Machine-learning estimates, not calculations

crystal & method & remark & work of separation W$_{sep}$ [J/m2] \\
\hline
I4/mcm Ta2B(101) on I4/mcm W2B(001) & ML-predicted r2SCAN+rVV10 & - & 5.76 \\
VRh$_{3}$ (100) (Pm-3m) on a Ti (0001) (P6$_{3}$/mmc) substrate & ML-predicted r2SCAN+rVV10 & - & 5.9 \\
Pnma MoGe2(100) on P-421m BaS3(100) & ML-predicted r2SCAN+rVV10 & this method failed a lab check: work of separation & 1.52 \\
ZrTe$_{2}$ (0001) (P-3m1) on a Cu$_{3}$Au (111) (Pm-3m) substrate & ML-predicted r2SCAN+rVV10 & - & 0.97 \\
Ta$_{5}$B$_{6}$ (111) (Cmmm) on a ScAl$_{3}$ (100) (Pm-3m) substrate & ML-predicted r2SCAN+rVV10 & - & 3.16 \\
YZn (111) (Pm-3m) on a ZrO$_{2}$ (001) (P4$_{2}$/nmc) substrate & ML-predicted r2SCAN+rVV10 & this method failed a lab check: work of separation & 1.64 \\
Al (110) (Fm-3m) on a RuSb$_{2}$ (010) (Pnnm) substrate & ML-predicted r2SCAN+rVV10 & this method failed a lab check: work of separation & 1.72 \\
Re (0001)/HfSiO$_{4}$ (100) (zircon type) stack & ML-predicted r2SCAN+rVV10 & this method failed a lab check: a work of adhesion's change between two substrates & 0.95 \\
Co$_{2}$FeSi (110) (Fm-3m) on a LiGa (110) (Fd-3m) substrate & ML-predicted r2SCAN+rVV10 & - & 2.65 \\
LiTl (110) (Pm-3m) on a Sb$_{2}$TeSe$_{2}$ (0001) (R3m) substrate & ML-predicted r2SCAN+rVV10 & this method failed a lab check: work of separation & 0.57 \\
NdOCl (001) (P4/nmm) on a CeO$_{2}$ (111) (Fm-3m) substrate & ML-predicted r2SCAN+rVV10 & - & 0.41 \\
Fd-3m YPt2(100) on I41/a CaWO4(001) & ML-predicted r2SCAN+rVV10 & this method failed a lab check: work of separation & 1.39 \\
Y (0001)/Ta$_{2}$Si (112) (CuAl2 type) stack & ML-predicted r2SCAN+rVV10 & this method has passed no lab check, and failed one on pairs that react & 3.17 \\
SnO (001) (P4/nmm) on a CaCN$_{2}$ (01-12) (R-3m) substrate & ML-predicted r2SCAN+rVV10 & - & 0.29 \\
SrSn (001) (Cmcm) on a Ru (0001) (P6$_{3}$/mmc) substrate & ML-predicted r2SCAN+rVV10 & - & 2.23 \\
LaCd (100) (Pm-3m) on a CuAu (110) (P4/mmm) substrate & ML-predicted r2SCAN+rVV10 & - & 2.72 \\